Estimated by a model fitted to DFT

crystal, space group, case, theory, result
Y3Al5O12, Ia-3d, "mobile interstitial Sn carrying total charge +4, garnet", ML-estimated r2SCAN, activation energy for migration 1.67 eV
TiO2, -, "W_i(+4), rutile", surrogate HSE06, long-range migration barrier 1.72 eV
bulk 2H-WSe2, -, Mo interstitial with charge +2, ML-predicted HSE06, migration barrier 1.51 eV
AlN, P63mc, "B interstitial in the +1 charge state, wurtzite", ML-estimated HSE06, diffusion barrier 1.24 eV
ZrSiO4, -, "C on the O site paired with a O vacancy with charge 0, zircon-type", ML-estimated r2SCAN, migration energy 2.58 eV
zinc-blende AlAs, -, "mobile interstitial Zr, q = +1", ML-predicted r2SCAN, activation energy for migration 2.17 eV
SiC, F-43m, "Ti hopping via vacancies, 3C, on Si's site, paired with a vacancy of Si, charge 0", surrogate r2SCAN, long-range migration barrier 5.33 eV
ZrO2, -, "As_Zr–V_Zr complex in charge state -3, monoclinic", surrogate r2SCAN, kinetic barrier to long-range diffusion 2.85 eV